Calculated results with some random noise added

Q: What does approximate hybrid DFT (HSE06) give for the Ge-Ti pair (Ge<sub>Al</sub>–Ti<sub>Al</sub>) in alpha-aluminum oxide?
A: The association energy for Ge<sub>Al</sub>′ + Ti<sub>Al</sub>′ ⇌ (Ge<sub>Al</sub>–Ti<sub>Al</sub>)′′ (isolated defects minus complex) is 0.22 eV.

Q: What does approximate hybrid DFT (HSE06) give for the C-Si pair (C<sub>O</sub>–Si<sub>Ga</sub>) in monoclinic gallium(III) oxide?
A: The association energy for neutral defects (isolated defects minus complex) is 0.7 eV.

Task: estimate the approximate hybrid DFT (HSE06) result for the Sr-H pair (Sr<sub>Hf</sub>–H<sub>i</sub>) in ferroelectric orthorhombic hafnia (remark: the host may rearrange around Sr_Hf–H_i(+2); the host may rearrange around Sr_Hf–H_i(+1)).
Answer: trap level E<sub>t</sub> − E<sub>v</sub> (2+/1+) 0.68 eV

Q: What does approximate hybrid DFT (HSE06) give for the N-Zr pair (N<sub>O</sub>–Zr<sub>Si</sub>) in alpha-quartz silica (space group P3<sub>2</sub>21)?
A: The association energy for N<sub>O</sub><sup>•</sup> + Zr<sub>Si</sub><sup>×</sup> + h⁺ ⇌ (N<sub>O</sub>–Zr<sub>Si</sub>)<sup>••</sup> (isolated defects minus complex) is 1.4 eV.